ordered Cs0.5Na0.5F in Pnna; ML-r2SCAN and r2SCAN+rVV10; n_max − n_min 0.01
CoDyGe in Pnma; ML-r²SCAN (remark: 4f moments left out); magnetization M 0.00 Bohr magnetons per atom
AuTa in P213; ML-r²SCAN; transverse acoustic velocity 1.8 km/s
(11-26) CaTe2Tl2 surface in R-3m, from the bulk band edges; ML-HSE; electron affinity 2.8 eV
O6ScTb3 in Cmc21, at 300 kelvin; ML-r²SCAN; median vg of heat-carrying phonons 2.8 km/s
BaV3O8 in P21/m; ML-HSE; maximum magnetic moment on an individual atom 0.7 Bohr magnetons
La2NaO6Ru in P21/c, at 300 kelvin; ML-r²SCAN; cutoff frequency for 50% of the phonon heat transport 49 cm-1
LuScSn in I4/mmm; ML-r²SCAN; formation enthalpy with spin-orbit coupling -0.7 eV per atom
CuS7SnTb3 in P63; ML-r²SCAN; largest longitudinal piezoelectric charge coefficient 20 pC/N
KO6PU in P21/c; ML-DD-r2SCANH with spin-orbit coupling; minimum direct energy gap less the fundamental gap with the dielectric-dependent hybrid DD-r²SCANH 0.01 eV
In2AsP(001)/MoAl5 interface; ML-r2SCAN with HSE06 band edges (remark: this method failed a lab check); p-type Schottky barrier height 0.9 eV
BaCa2RhSr in P4/mmm; ML-r²SCAN; second-order elastic constant C66 13 GPa
B11Ga2Hf6Mg4V in C2; ML-r²SCAN; second-order elastic constant C11 365 GPa
C17H12IClN2O in P-1; ML-r2SCAN+rVV10 shifted to the HSE06 gap; theoretical maximum power conversion efficiency of a 0.5 μm thick solar cell from direct absorption 2 %
HfMg4Se6 in Cc; ML-r2SCAN+rVV10 shifted to the HSE06 gap; birefringence at 589 nm 0.08
Sb2SiTe3 in P-3m1; ML-r2SCAN+rVV10; ε″ (interband, 0.75 eV) 19